These calculated values have been blurred a little, so none is exact

hexagonal GaN, C on N's site next to P on N's site; approximate HSE06; binding energy (positive if they attract) (C_N(-1) + P_N(0) → C_N–P_N(-1)) -0.13 eV
germanium, -1 state of the H interstitial; approximate HSE06; diffusion barrier (in all three dimensions) 1.02 eV
monoclinic ZrO2 (space group P21/c), Ca on the Zr sublattice and substitutional Ge on the Zr site on neighbouring sites; approximate HSE06 (remark: the host may rearrange around Ca_Zr–Ge_Zr(0); the host may rearrange around Ca_Zr(0)); charge-conserving binding energy for Ca_Zr(0) + Ge_Zr(0) → Ca_Zr–Ge_Zr(0) 0.82 eV
monoclinic HfO2, complex of a Ba atom occupying a Hf site and substitutional La on the Hf sublattice; approximate HSE06 (remark: the host may rearrange around Ba_Hf–La_Hf(0); the host may rearrange around Ba_Hf–La_Hf(-1)); distance of the 0/-1 level below the conduction band 4.85 eV
h-BN (space group P63/mmc), nearest-neighbor pair of a H_i interstitial and a C_N substitution; approximate HSE06 (remark: C_N–H_i(-2) is lower with its parts further apart); binding energy (positive if they attract) (Fermi level at the conduction band's bottom) -0.91 eV
diamond cubic Si (space group Fd-3m), vacancy on the Si sublattice and the Sb_Si substitutional defect on neighbouring sites; approximate HSE06; E(+1/0) − E_VBM 0.35 eV
θ-Al2O3 (space group C2/m), F atom occupying an O site next to a V_Al vacancy; approximate HSE06; ε(-1/-2) − E_V 1.99 eV
beta-Ga2O3 (space group C2/m), Fe on Ga's site next to Sn on Ga's site; approximate HSE06; energy released by the reaction Fe_Ga(0) + Sn_Ga(+1) → Fe_Ga–Sn_Ga(+1) 0.25 eV
2H-AlN, nearest-neighbor pair of a V_N vacancy and calcium at an aluminum site; approximate HSE06; binding energy (Fermi level at the conduction band's bottom) 0.57 eV
alpha-quartz SiO2 (space group P3221), B_Si-F_O complex; approximate HSE06 (remark: B_Si–F_O(-2) has rearranged away from the named sites); binding energy of the pair in charge state -2 -1.12 eV